Within ML-r²SCAN+rVV10 with HSE06 band edges, carbon incorporated on the arsenic sublattice (C_As) in Ga2BaAs2 (P2_1/c) (in the growth environment that most promotes this defect) (remark: further charges may be stable) is found to have a formation energy with Fermi level in mid gap of 2.15 eV.
Within ML-r2SCAN, the zinc telluride (001)/ZrRu interface is found to have an interface energy of 0.77 J/m².
the Y8C5 (111) surface (C2/m) was studied in ML-r2SCAN, where its surface energy equals 1.04 J/m2.
C on As's site in SiAs2 (C2/m) (in the growth that favours it most) was studied in ML-r²SCAN with HSE06 band edges (remark: further charges may be stable), where its formation energy with Fermi level in mid gap equals 2.10 eV.